# Estimates from a network trained on simulations for real and hypothetical materials

ML-DFT-r2SCAN run on CdPb gate electrode on amorphous ZrO2 (remark: a learned potential made the glass) finished: unrelaxed work of separation = 0.3 J/m2
ML-DFT-r2SCAN run on Tb3ONSe2 [C2/m] (remark: without LO-TO splitting) finished: highest optical phonon frequency at Γ = 634 cm^-1
ML-DFT-r2SCAN run on amorphous Si72B15Ti13 oxynitride with 52% N (remark: a learned potential made the glass) finished: ε(0) = 8
ML-DFT-r2SCAN run on BaPtGa [P213], (110) surface finished: E_vac − EF = 2.2 eV
ML-r2SCAN+rVV10 run on ScTi2N2(10-14) surface [R-3m] finished: surface energy γ = 1.9 J/m2
an ML model of the study of adsorption in HSE06+D4 (starting from r2SCAN's structures) run on Li2MnSnSe4(010) surface [Pc] finished: HSE06-D4 Ead of S = 0.4 eV
ML-r2SCAN with HSE06 band edges run on C8H6N2S6 [P21/c], Mg in an interstitial position, in the growth regime where the defect forms most readily (remark: further charges may be stable) finished: defect formation enthalpy with the Fermi energy at midgap = 3.2 eV
ML-r2SCAN+rVV10 with HSE06 band edges run on SrTeSe2 [Pm], H in an interstitial position (remark: further charges may be stable) finished: (0/+) donor level above the valence band = 0.9 eV
ML-r2SCAN+rVV10 run on amorphous Ge0.62B0.38O1.81 (remark: a learned potential made the glass) finished: energy of formation = -2.0 eV/atom
ML-r2SCAN+rVV10 run on NbS2–single-layer PdS2 interface finished: unrelaxed work of separation W_sep = 0.3 J/m2
ML-r2SCAN+rVV10 run on Rb3AsF6 [R3] finished: modulus of elasticity in shear = 9 GPa
ML-r2SCAN+rVV10 run on Sr2MgCdSb3 [P2] finished: bulk modulus = 39 GPa
ML-r2SCAN with HSE06 band edges run on Zn2SnO4 [Imma], La on Zn's site (remark: further charges may be stable) finished: (0/+) donor level above the valence band = 2.8 eV
ML-r2SCAN+rVV10 run on amorphous Si0.64Na0.26Zn0.1O1.51 (remark: a learned potential made the glass) finished: energy of formation = -2.7 eV/atom
ML-r2SCAN+rVV10 run on NiAu6S10 [F-43m] finished: E_form = 0.0 eV/atom
ML-DFT-r2SCAN run on K5NaErAuI8 [R3m] finished: high-frequency dielectric constant = 3.2